Machine-learning estimates, not calculations

ZrSiO4 in I41/amd, As on Si's site next to Ge on Si's site
functional: estimated hybrid DFT (HSE06)
E_bind (energy released on pairing) for (As_Si-Ge_Si)³⁻ formed from As_Si⁻ + Ge_Si²⁻: -0.18 eV

Ni in Fm-3m, Lu–vacancy pair moving on the Ni sublattice, fcc
functional: estimated DFT (r2SCAN)
migration barrier: 1.54 eV

C in Fd-3m, Fe–N defect pair (Fe_i–N_C)
functional: ML-hybrid DFT (HSE06)
E_bind (energy released on pairing) for EF at the VBM: -1 eV

cubic Y2O3, vacancy–Mg defect pair (Va_O–Mg_Y)
functional: ML-predicted hybrid DFT (HSE06)
remark: shallow levels aren't counted
charge-state transition level (0/-) referenced to the VBM: 4.72 eV

diamond-cubic Ge in Fd-3m, Ru on Ge's site next to interstitial O
functional: ML-estimated hybrid DFT (HSE06)
E_bind (energy released on pairing) for (Ru_Ge-O_i)⁰ formed from Ru_Ge⁰ + O_i⁰: 0.45 eV

α-quartz SiO2 in P3_221, O–Cu defect pair (O_i–Cu_i)
functional: ML-predicted hybrid DFT (HSE06)
remark: shallow levels aren't counted
charge-state transition level (0/-) referenced to the VBM: 3.94 eV

ZrO2 in P42/nmc, Ga migration by the interstitial mechanism, tetragonal, charge +1
functional: surrogate DFT (r2SCAN)
migration barrier: 1.56 eV

CaF2 in Fm-3m, K–Ni defect pair (K_i–Ni_Ca)
functional: estimated hybrid DFT (HSE06)
E_bind (energy released on pairing) for EF at midgap: 0.43 eV

zinc-blende ZnS in F-43m, Zn–Ga defect pair (Zn_i–Ga_Zn)
functional: ML-estimated hybrid DFT (HSE06)
remark: shallow levels aren't counted
charge-state transition level (3+/+) referenced to the VBM: 1.62 eV

β-Ga2O3 in C2/m, Mo–Br defect pair (Mo_Ga–Br_O)
functional: ML-hybrid DFT (HSE06)
E_bind (energy released on pairing) for neutral pair from neutral constituents: 0.06 eV

diamond cubic Si in Fd-3m, P on Si's site next to interstitial Mn
functional: ML-hybrid DFT (HSE06)
remark: shallow levels aren't counted
charge-state transition level (+/0) referenced to the VBM: 0.87 eV

4H-SiC, O–Na defect pair (O_i–Na_i)
functional: ML-hybrid DFT (HSE06)
E_bind (energy released on pairing) for neutral pair from neutral constituents: 0.73 eV